Estimates for ideal, clean interfaces

a TaAs2(20-1)/La2O2Se(0001) stack was studied in ML-r2SCAN+rVV10 (remark: this method failed a lab check: work of separation), where its work of separation per unit area equals 0.9 J/m2.
Within ML-r2SCAN+rVV10, a Lu(0001)/Si3Ge(210) [diamond structure (310)] stack (remark: this method failed a lab check: work of separation) is found to have a work of separation per unit area of 3.1 J/m2.
Within ML-r2SCAN+rVV10, a CoPt(101)/Y2BiO2(001) stack is found to have a work of separation per unit area of 3.1 J/m2.
TaN-terminated ε-Fe2N-type Ta2N(11−21) with a Ta(110) overlayer was studied in ML-r2SCAN+rVV10 (remark: this method has passed no lab check, and failed one on pairs that react), where its interface separation energy equals 4.6 J/m2.
Within ML-r2SCAN+rVV10, a KrF2(112)/LaSeF(10-12) stack is found to have a work of separation per unit area of 1.9 J/m2.
a MoC(11-20)/WSi2(101) stack was studied in ML-r2SCAN+rVV10, where its work of separation per unit area equals 3.4 J/m2.
Within ML-r2SCAN+rVV10, a CoPt(100)/Ca(110) stack is found to have a work of separation per unit area of 3.7 J/m2.
Within ML-r2SCAN+rVV10, an AlB2-type YSi2(10-10)/Ag2GeO3(010) stack (remark: this method failed a lab check: work of separation) is found to have a work of separation per unit area of 2 J/m2.
Within ML-r2SCAN+rVV10, a Hf2S(0001)/CuInSe2(101) stack (remark: this method failed a lab check: work of separation) is found to have a work of separation per unit area of 3 J/m2.